Surrogate-model predictions

The Mn-on-Si substitution adjacent to the C-on-Zr substitution in zircon (ZrSiO4) was studied in ML-estimated HSE06 (remark: shallow levels aren't counted), where its -3/-4 charge-state transition energy above the VBM equals 5.4 eV. Within estimated HSE06, the C_O-Ta_Zn pair in wurtzite ZnO (remark: shallow levels aren't counted) is found to have a (+3/+2) level measured from the valence band maximum of 0.47 eV.